At the ML-r2SCAN+rVV10 with HSE06 band edges level, I4/mcm Ta2B(001) on I-42d SiO2(110) (remark: this method failed a lab check) shows an n-SBH of 2.83 eV. At the ML-r2SCAN+rVV10 with HSE06 band edges level, a P6̄m2 WC(112̄0) contact on Imma Zn₂SnO₄(010) [spinel (110)] (remark: this method failed a lab check) shows an n-SBH of 0.08 eV. At the ML-r2SCAN+rVV10 with HSE06 band edges level, I4/mcm Mo5Si3(101) on Fm-3m CaO(100) (remark: this method failed a lab check) shows an n-SBH of 1.79 eV. According to ML-r2SCAN+rVV10 with HSE06 band edges, Pm-3m TaIr3(110) on P63/mmc GaS(0001) (remark: this method failed a lab check) has an n-SBH of 0.61 eV. At the ML-r2SCAN+rVV10 with HSE06 band edges level, P-6m2 TaN(10-11) on I41/amd ZrSiO4(110) (remark: this method failed a lab check) shows an n-SBH of 1.42 eV. According to ML-r2SCAN+rVV10 with HSE06 band edges, a Fm3̄m Ni(100) contact on F4̄3m GaP(110) (remark: this method failed a lab check) has an n-SBH of 1.18 eV. According to ML-r2SCAN+rVV10 with HSE06 band edges, a Fm3̄m Co₂MnGe(111) contact on P6₃/mmc MoS₂(0001) (remark: this method failed a lab check) has an n-SBH of 0.58 eV. According to ML-r2SCAN+rVV10 with HSE06 band edges, a P3̄m1 TiSe₂(0001) contact on Pnma Ca₃SiO(100) (remark: this method failed a lab check) has an n-SBH of 0.86 eV. According to ML-r2SCAN+rVV10 with HSE06 band edges, Pnma Co2Si(100) on F-43m ZnTe(100) (remark: this method failed a lab check) has an n-SBH of 1.47 eV. At the ML-r2SCAN+rVV10 with HSE06 band edges level, a C2/c Cu₆Sn₅(100) contact on Pa3̄ ZnSe₂(110) (remark: this method failed a lab check) shows an n-SBH of 1.00 eV. According to ML-r2SCAN+rVV10 with HSE06 band edges, a Pm3̄m VRh₃(100) contact on P6₃mc BeO(101̄0) (remark: this method failed a lab check) has an n-SBH of 4.96 eV. According to ML-r2SCAN+rVV10 with HSE06 band edges, a Fd3̄m ScNi₂(100) contact on R3̄m Ba₃Nb₂O₈(011̄2), coincidence cell 3 (remark: this method failed a lab check) has an n-SBH of 1.47 eV. According to ML-r2SCAN+rVV10 with HSE06 band edges, an Imm2 Cu₂SnTe₃(010) contact on 6H SiC(101̄0) (remark: this method failed a lab check) has an n-SBH of 1.42 eV. At the ML-r2SCAN+rVV10 with HSE06 band edges level, Fm-3m Rh(100) on Cccm SrGa2Te4(010) (remark: this method failed a lab check) shows an n-SBH of -0.16 eV. At the ML-r2SCAN+rVV10 with HSE06 band edges level, a Cmcm LaRh(010) contact on P6₃/mmc InGaO₃(112̄0) (remark: this method failed a lab check) shows an n-SBH of -0.10 eV. At the ML-r2SCAN+rVV10 with HSE06 band edges level, a P6̄m2 WC(101̄0) contact on P4̄m2 CdZnTe₂(112) [zincblende (110)] (remark: this method failed a lab check) shows an n-SBH of 0.54 eV. According to ML-r2SCAN+rVV10 with HSE06 band edges, a Pmmn CuTe(001) contact on P3₂21 SiO₂(101̄0) (remark: this method failed a lab check) has an n-SBH of 3.41 eV. According to ML-r2SCAN+rVV10 with HSE06 band edges, a Cmcm SrSn(001) contact on P3̄m1 Ge₂Sb₂Te₅(0001), coincidence cell 2 (remark: this method failed a lab check) has an n-SBH of -0.14 eV. According to ML-r2SCAN+rVV10 with HSE06 band edges, an Immm V₃B₄(112) contact on I4/mmm Ba₂ZnN₂(001) (remark: this method failed a lab check) has an n-SBH of 0.76 eV. At the ML-r2SCAN+rVV10 with HSE06 band edges level, a Fm3̄m Ac(111) contact on Pm3̄m Ca₃BiN(110) (remark: this method failed a lab check) shows an n-SBH of 0.42 eV. At the ML-r2SCAN+rVV10 with HSE06 band edges level, a Cmcm VB(111) contact on Pnma SrIn₂O₄(001) (remark: this method failed a lab check) shows an n-SBH of 0.07 eV. At the ML-r2SCAN+rVV10 with HSE06 band edges level, a P6₃/mmc Ti₂AlN(0001) contact on P2₁/c Ba₂TiO₄(101̄) (remark: this method failed a lab check) shows an n-SBH of 1.30 eV. At the ML-r2SCAN+rVV10 with HSE06 band edges level, a Pm3̄m SrHg(111) contact on Fm3̄m SrS(100), coincidence cell 2 (remark: this method failed a lab check) shows an n-SBH of 0.60 eV. According to ML-r2SCAN+rVV10 with HSE06 band edges, a Pm3̄m Pd₃Sn(100) contact on Fm3̄m MgS(100) (remark: this method failed a lab check) has an n-SBH of 1.48 eV. At the ML-r2SCAN+rVV10 with HSE06 band edges level, a P6₃/mmc C(0001) contact on F4̄3m GaSb(100), coincidence cell 2 (remark: this method failed a lab check) shows an n-SBH of 0.71 eV. According to ML-r2SCAN+rVV10 with HSE06 band edges, Fm-3m TiC(100) on P21/c La2Si2O7(011) (remark: this method failed a lab check) has an n-SBH of 4.35 eV. According to ML-r2SCAN+rVV10 with HSE06 band edges, a Fm3̄m Au(111) contact on Pnma GdGaO₃(100) (remark: this method failed a lab check; 4f levels left out) has an n-SBH of 2.57 eV. At the ML-r2SCAN+rVV10 with HSE06 band edges level, a Pm3̄m YPd₃(111) contact on Pmc2₁ AlGaN₂(010) [wurtzite (10-10)] (remark: this method failed a lab check) shows an n-SBH of 2.24 eV. At the ML-r2SCAN+rVV10 with HSE06 band edges level, a P4/mmm CuAu(001) contact on Pnma Ca₂SiO₄(100) (remark: this method failed a lab check) shows an n-SBH of 1.92 eV. At the ML-r2SCAN+rVV10 with HSE06 band edges level, a P6₃/mmc C(0001) contact on 4H SiC(101̄0) (remark: this method failed a lab check) shows an n-SBH of 1.56 eV. At the ML-r2SCAN+rVV10 with HSE06 band edges level, a Fm3̄m CoSi₂(111) contact on P4₂/mnm CoF₂(110) (remark: this method failed a lab check) shows an n-SBH of 2.55 eV. At the ML-r2SCAN+rVV10 with HSE06 band edges level, Fm-3m NbN(100) on P63/mmc AgAlO2(11-20) (remark: this method failed a lab check) shows an n-SBH of 0.60 eV.